{"formula": "MgGaOSF", "sg": "P-3m1", "xc": "ML-r²SCAN+rVV10", "magnetization M [μB/atom]": 0.000}